Estimated by a model fitted to DFT

We ran estimated HSE06 on the Cl_As–C_Ga center in cubic GaAs and found that its binding energy Eb (positive if bound) for (C_Ga–Cl_As)• formed from C_Ga• + Cl_As× is 1.36 eV. We ran ML-HSE06 on the As_N–Al_N center in wurtzite AlN [P6₃mc] and found that its binding energy Eb (positive if bound) for (Al_N–As_N)• formed from Al_N• + As_N× is 1.06 eV. We ran ML-estimated HSE06 on the Nb_Zr–Na_Zr center in monoclinic ZrO₂ [P2₁/c] and found that its binding energy Eb (positive if bound) for neutral pair from neutral constituents is 4 eV. We ran estimated HSE06 on P on Mg's site next to Ti on Mg's site in MgO [Fm-3m] and found that its binding energy Eb (positive if bound) for neutral pair from neutral constituents is 1.17 eV. When Br on O's site next to N on O's site in beta-Ga2O3 [C2/m] is calculated with ML-predicted HSE06, the binding energy Eb (positive if bound) for (Br_O–N_O)• formed from Br_O• + N_O× is 0.07 eV. When the V_N–La_Ga center in wurtzite GaN is calculated with ML-estimated HSE06, the binding energy Eb (positive if bound) for (La_Ga–V_N)••• formed from La_Ga× + V_N••• is 1.42 eV. We ran surrogate HSE06 on I on Te's site next to N on Te's site in zinc-blende CdTe [F-43m] and found that its binding energy Eb (positive if bound) for neutral pair from neutral constituents is 1.89 eV. When the P_Zr–Mg_Hf center in ordered Hf₀.₅Zr₀.₅O₂ [Pc] (ordered alloy structure) is calculated with ML-HSE06, the binding energy Eb (positive if bound) for (Mg_Hf–P_Zr)′ formed from Mg_Hf′′ + P_Zr• is 0.73 eV.